Surrogate-model predictions

[ML-HSE06] wurtzite GaN (P63mc), vacancy of Ga next to interstitial Na (remark: shallow levels aren't counted): transition level above valence band (0/-1) = 1.07 eV